Estimated by a model fitted to DFT

## Co$_2$B(101)/Bi$_2$MgO$_6$(100) stack
ML-predicted r²SCAN+rVV10 results
remark: this method failed a lab check: work of separation
work of separation W$_{sep}$: 3.42 J m-2

## Cd(10$\bar{1}$0)/Ba$_3$MgNb$_2$O$_9$(10$\bar{1}$2) stack
ML-predicted r²SCAN+rVV10 results
remark: this method failed a lab check: work of separation
work of separation W$_{sep}$: 0.78 J m-2

## Ni$_2$B(110)/BaS$_3$(100) stack
ML-predicted r²SCAN+rVV10 results
remark: this method failed a lab check: work of separation
work of separation W$_{sep}$: 2.43 J m-2

## Zn(0001) coating on La$_2$O$_3$(0001) (A-type sesquioxide type)
ML-predicted r²SCAN+rVV10 results
remark: this method failed a lab check: a work of adhesion's change between two substrates
work of separation W$_{sep}$: 0.62 J m-2

## Cu$_3$Au(100)/Sb$_2$TeSe$_2$(0001) stack
ML-predicted r²SCAN+rVV10 results
remark: this method failed a lab check: work of separation
work of separation W$_{sep}$: 1.15 J m-2

## LuRh$_2$(111)/Na$_3$As(10$\bar{1}$0) stack
ML-predicted r²SCAN+rVV10 results
remark: this method failed a lab check: work of separation
work of separation W$_{sep}$: 1.7 J m-2

## P6/mmm LaGa2(10-12) on Pm-3m VTc(100)
ML-predicted r²SCAN+rVV10 results
work of separation W$_{sep}$: 3.57 J m-2

## KTbS$_2$(10$\bar{1}$4)/HgF$_2$(110) stack
ML-predicted r²SCAN+rVV10 results
work of separation W$_{sep}$: 1.35 J m-2

## trigonal Si$_3$N$_4$(10$\bar{1}$0)/ZnF$_2$(100) stack
ML-predicted r²SCAN+rVV10 results
work of separation W$_{sep}$: 3.41 J m-2

## Pm-3m PrCd(110) on Pmn21 WTe2(001)
ML-predicted r²SCAN+rVV10 results
work of separation W$_{sep}$: 1.07 J m-2

## ZrRh$_3$(111)/YCo$_5$(0001) stack
ML-predicted r²SCAN+rVV10 results
work of separation W$_{sep}$: 4.33 J m-2

## ScSi(010)/ScS(100) stack
ML-predicted r²SCAN+rVV10 results
work of separation W$_{sep}$: 0.96 J m-2

## cubic C(111)/Mg$_3$NF$_3$(100) stack
ML-predicted r²SCAN+rVV10 results
work of separation W$_{sep}$: 1.63 J m-2

## VB(010)/KGa$_3$(112) stack
ML-predicted r²SCAN+rVV10 results
remark: this method failed a lab check: work of separation
work of separation W$_{sep}$: 2.76 J m-2

## Mn$_5$Ge$_3$(10$\bar{1}$0)/SiC(110) [F$\bar{4}$3m] stack
ML-predicted r²SCAN+rVV10 results
remark: this method failed a lab check: work of separation
work of separation W$_{sep}$: 2.46 J m-2

## Ca(111) on TaB(101) (CrB structure)
ML-predicted r²SCAN+rVV10 results
remark: this method has passed no lab check, and failed one on pairs that react
work of separation W$_{sep}$: 2.3 J m-2